# Output of a DFT surrogate for materials that may not exist

interface of Zn0.5Cd0.375Mg0.125S with In0.5Al0.125Ga0.375As0.625P0.375 (substrate: InP(001))
functional: ML-HSE06+SOC
remark: this method failed a lab check
electron barrier from the first layer into the second layer: -0.17 eV

interface of Si1−xSnx (x = 0.03125) with Si1−xGex (x = 0.46875) (substrate: GaAs(110))
functional: ML-HSE06+SOC
remark: this method failed a lab check
electron barrier from the first layer into the second layer: 0.25 eV

interface of GaAs1−xSbx (x = 0.3125) with In0.9375Ga0.0625As0.8125P0.1875 (substrate: InP(001))
functional: ML-HSE06+SOC
remark: this method failed a lab check
electron barrier from the first layer into the second layer: -0.39 eV

interface of InxGa1−xAs (x = 0.1875) with In0.0625Al0.9375P0.0625Sb0.9375 (substrate: GaSb(001))
functional: ML-HSE06+SOC
remark: this method failed a lab check
electron barrier from the first layer into the second layer: 1.26 eV